Within ML-r²SCAN with HSE06 band edges, the AlGaN<sub>2</sub>(000-1)/Hf<sub>2</sub>Ni interface (remark: this method failed a lab check) is found to have a Schottky barrier to the conduction band of 1.35 eV. the AlGaN<sub>2</sub>(000-1)/ZrSi interface was studied in ML-r²SCAN with HSE06 band edges (remark: this method failed a lab check), where its Schottky barrier to the conduction band equals 1.39 eV. Within ML-r²SCAN with HSE06 band edges, the F-terminated diamond(001)/PtSn<sub>4</sub> interface (remark: this method failed a lab check) is found to have a Schottky barrier to the conduction band of 1.38 eV. VNi2Ga on ZnO(10-10) was studied in ML-r²SCAN with HSE06 band edges (remark: this method failed a lab check), where its Schottky barrier to the conduction band equals -0.18 eV. Within ML-r²SCAN with HSE06 band edges, the β-Ga<sub>2</sub>O<sub>3</sub>(001)/Mg<sub>2</sub>Cu interface (remark: this method failed a lab check) is found to have a Schottky barrier to the conduction band of -0.03 eV. Within ML-r²SCAN with HSE06 band edges, the InGaP<sub>2</sub>(001)/CaMg<sub>2</sub> interface (remark: this method failed a lab check) is found to have a Schottky barrier to the conduction band of 0.41 eV. Within ML-r²SCAN with HSE06 band edges, the AlN(0001)/ErAs interface (remark: this method failed a lab check; 4f levels left out) is found to have a Schottky barrier to the conduction band of 2.53 eV. the SiGe(001)/ZrNi<sub>2</sub>Si<sub>2</sub> interface was studied in ML-r²SCAN with HSE06 band edges (remark: this method failed a lab check), where its Schottky barrier to the conduction band equals 0.70 eV. AuZn on SiGe(001) was studied in ML-r²SCAN with HSE06 band edges (remark: this method failed a lab check), where its Schottky barrier to the conduction band equals 0.84 eV. the GaAs(110)/ScPt<sub>3</sub> interface was studied in ML-r²SCAN with HSE06 band edges (remark: this method failed a lab check), where its Schottky barrier to the conduction band equals 0.57 eV. the Ge(110)/MoSi<sub>2</sub> interface was studied in ML-r²SCAN with HSE06 band edges (remark: this method failed a lab check), where its Schottky barrier to the conduction band equals 0.58 eV. the InGaAs<sub>2</sub>(001)/Zr<sub>3</sub>Ga<sub>2</sub> interface was studied in ML-r²SCAN with HSE06 band edges (remark: this method failed a lab check), where its Schottky barrier to the conduction band equals -0.13 eV. the β-Ga<sub>2</sub>O<sub>3</sub>(-201)/Ta<sub>2</sub>C interface was studied in ML-r²SCAN with HSE06 band edges (remark: this method failed a lab check), where its Schottky barrier to the conduction band equals -0.21 eV. Within ML-r²SCAN with HSE06 band edges, the AlGaAs<sub>2</sub>(110)/Zr<sub>5</sub>Pb<sub>3</sub> interface (remark: this method failed a lab check) is found to have a Schottky barrier to the conduction band of 0.71 eV. Within ML-r²SCAN with HSE06 band edges, Pt7Cu on 4H-SiC(0001) (remark: this method failed a lab check) is found to have a Schottky barrier to the conduction band of 1.97 eV. Within ML-r²SCAN with HSE06 band edges, the Si(001)/Nb<sub>3</sub>Pt interface, with segregated C (remark: this method failed a lab check) is found to have a Schottky barrier to the conduction band of 0.42 eV. the diamond(111)/Pt<sub>3</sub>Sn interface was studied in ML-r²SCAN with HSE06 band edges (remark: this method failed a lab check), where its Schottky barrier to the conduction band equals 4.24 eV. Within ML-r²SCAN with HSE06 band edges, the ZnO(10-10)/ScSe interface (remark: this method failed a lab check) is found to have a Schottky barrier to the conduction band of -0.12 eV. the Si(111)/Ca<sub>5</sub>Ge<sub>3</sub> interface, with segregated O was studied in ML-r²SCAN with HSE06 band edges (remark: this method failed a lab check), where its Schottky barrier to the conduction band equals 0.72 eV. the AlGaN<sub>2</sub>(000-1)/HfSi interface was studied in ML-r²SCAN with HSE06 band edges (remark: this method failed a lab check), where its Schottky barrier to the conduction band equals 1.51 eV. Within ML-r²SCAN with HSE06 band edges, the Ge(001)/IrTe<sub>2</sub> interface (remark: this method failed a lab check) is found to have a Schottky barrier to the conduction band of 0.64 eV. CaSi2 on β-Ga2O3(-201) was studied in ML-r²SCAN with HSE06 band edges (remark: this method failed a lab check), where its Schottky barrier to the conduction band equals -0.30 eV. Within ML-r²SCAN with HSE06 band edges, the Si(001)/AuSb<sub>2</sub> interface, with segregated Be (remark: this method failed a lab check) is found to have a Schottky barrier to the conduction band of 0.57 eV. the AlGaN<sub>2</sub>(0001)/ZrGe interface was studied in ML-r²SCAN with HSE06 band edges (remark: this method failed a lab check), where its Schottky barrier to the conduction band equals 1.66 eV.